- ordered BaYCuTe2.25Se0.75(130) slab in Cmcm: ML-r²SCAN VBM depth below vacuum 4.3 eV
- Ba2Al2Zn4InO9(110) slab in P-1: ML-r2SCAN+rVV10 VBM depth below vacuum 3.9 eV
- K3VO3S(102) slab in P21/m: ML-r²SCAN VBM depth below vacuum 4.4 eV
- RbAgZrTe3 in P21/m, (001) surface: ML-r2SCAN+rVV10 VBM depth below vacuum 4.1 eV
- NiFe2O4(001) slab in R-3m: ML-r2SCAN+U+rVV10 VBM depth below vacuum 6.7 eV
- RuOsTe4(010) slab in P21212: ML-r2SCAN+rVV10 VBM depth below vacuum 4.8 eV
- LaBTeO5(010) slab in Pbca: ML-r²SCAN VBM depth below vacuum 6.6 eV
- AgAlSiS4(114) slab in I-4: ML-r2SCAN+rVV10 VBM depth below vacuum 6.3 eV
- ZrSn3Se8(110) slab in P-421m: ML-r²SCAN VBM depth below vacuum 5.8 eV
- AcWO4Br(100) slab in P21/c: ML-r²SCAN VBM depth below vacuum 7.9 eV
- BaAgInTe2(11-20) slab in R3m: ML-r2SCAN+rVV10 VBM depth below vacuum 4.2 eV
- BaCaAl4O8 in Imm2, (010) surface: ML-r²SCAN VBM depth below vacuum 5.9 eV
- Na2Ge2Se3(22-1) slab in C2/c: ML-r2SCAN+rVV10 VBM depth below vacuum 4.6 eV
- Rb2KAgO2(101) slab in Pnnm: ML-r2SCAN+rVV10 VBM depth below vacuum 2.1 eV
- Na5Co2S4Br(101) slab in I4mm: ML-r²SCAN VBM depth below vacuum 4.1 eV
- SrAcAlSnO6(001) slab in P21/m: ML-r²SCAN VBM depth below vacuum 5.1 eV
- ScAs(21-31) slab in P63mc: ML-r2SCAN+rVV10 VBM depth below vacuum 4.7 eV
- BCuO3 in P21/c, (30-2) surface: ML-r2SCAN+U VBM depth below vacuum 7.4 eV
- Sc2In4O9 in P-3c1, (10-10) surface: ML-r²SCAN VBM depth below vacuum 6.0 eV
- KBaBi(101) slab in Pnma: ML-r2SCAN+rVV10 VBM depth below vacuum 2.6 eV
- CsNaTe3(010) slab in Cmc21: ML-r²SCAN VBM depth below vacuum 3.4 eV
- BaCo2Mn2O8 in C2/m, (100) surface: ML-r²SCAN VBM depth below vacuum 2.2 eV
- ordered Na2ZnSn0.5Ge0.5S4(11-1) slab in P1: ML-r²SCAN VBM depth below vacuum 5.6 eV
- K5H3F2(10-1) slab in C2/m: ML-r²SCAN VBM depth below vacuum 3.8 eV
- Ag5GaS4(100) slab in Cmc21: ML-r2SCAN+rVV10 VBM depth below vacuum 5.6 eV
- AgAu2TaS4(001) slab in P-42m: ML-r2SCAN+rVV10 VBM depth below vacuum 4.3 eV
- Pb2Te3O8(100) slab in C2/m: ML-r²SCAN VBM depth below vacuum 5.4 eV
- Hg2Ni2SF6(111) slab in Fd-3m: ML-r2SCAN+U VBM depth below vacuum 6.6 eV
- Ho2BaTiO6 in P21/c, (111) surface: ML-r²SCAN (remark: 4f levels left out) VBM depth below vacuum 5.6 eV
- MoO3 in P21/m, (001) surface: ML-r2SCAN+rVV10 VBM depth below vacuum 8.9 eV
- Cs2CaGaAgPdSe5(011) slab in P21/c: ML-r2SCAN+rVV10 VBM depth below vacuum 3.9 eV
- La2BeGeO6(001) slab in Cm: ML-r²SCAN VBM depth below vacuum 5.7 eV